Estimates, from a fitted model

# ML-estimated melting point [K]; ML-estimated thermal conductivity [W/(m K)]; ML-estimated formation enthalpy [eV/atom]; ML-estimated Debye temperature Θ_D [K]
B₂InMn₂ is 1519, 10.8, -0.24, 460
Br₅Ge₂K is 506, 0.56, -0.96, 140
Hf2Cr is 1743, 8.2, -0.04, 220
Cl₅PrRb₂ is 957, 0.69, -2.52, 180
KPrCdTe3 is 1238, 0.80, -1.20, 150
TlAg14As3S12Se2 is 791, 0.190, -0.16, 150
S₃SiSn is 942, 1.71, -0.68, 230
Li3CdGa3S7 is 1270, 3.39, -1.14, 320
Cs₀.₈₅K₀.₁₅Cl is 879, 0.64, -2.29, 160
IMg₂P is 1406, 2.68, -1.03, 280
CsFeH₄ [P2₁/c, no. 14] is 647, 1.64, -0.16, 210
VCd2BO6 is 1307, 2.64, -2.08, 370
As₂NiO₇Sr is 1485, 2.35, -1.90, 380
GaLa₂Zr is 1279, 5.7, -0.39, 190
silicon monotelluride is 1026, 3.89, -0.15, 220
AgO₄Ru is 638, 1.81, -0.56, 180